Neural-network predictions for possibly hypothetical materials

Formula  Symmetry  Case  Theory  Remark  Result
amorphous 60La2O3·40Nb2O5  -  -  ML-DFT (r2SCAN)  a learned potential made the glass  static dielectric constant 23.2
Mg2NiTe3  P21/m  -  ML-r²SCAN+rVV10  -  plasma frequency 2.36 eV
tetragonal KLi2SbS4  I-42m  -  ML-r²SCAN and r²SCAN+rVV10  -  static permittivity 7.4
amorphous 42.4Al2O3·40HfO2·17.6Ta2O5  -  -  ML-r²SCAN+rVV10  a learned potential made the glass  formation energy -3.30 eV/atom
CaHf2InCu  P1  -  ML-DFT (r2SCAN)  -  predicted band gap 0.00 eV
hexagonal TbFe6Ge6(10-10)  P6/mmm  -  ML-DFT (r2SCAN)  -  surface energy 1.39 J/m²
amorphous Y74Ti14Zr12 oxide  -  -  ML-r²SCAN+rVV10  a learned potential made the glass  Young's modulus 119 GPa
monoclinic Ba4Fe2O7  P21/c  dysprosium dopant on a barium site, under the most favorable growth conditions for the defect  ML-r²SCAN with HSE06 band edges  further charges may be stable  formation energy with Fermi level in mid gap 0.26 eV
népouite (nickel silicate hydroxide)  P31m  -  ML-DFT (r2SCAN)  -  energy of formation -1.78 eV per atom
cubic Sr4Pt  Pm-3m  -  ML-DFT (r2SCAN)  -  plasma frequency 2.89 eV
rhombohedral arsenic telluride  R-3m  yttrium interstitial  an ML model of the study of a defect (r²SCAN+rVV10, against HSE06's band edges)  further charges may be stable  defect's formation energy in mid-gap, under the growth that favours it 2.11 eV
hexagonal BiCo2(10-11)  P63/mmc  -  ML-DFT (r2SCAN)  -  work function 4.14 eV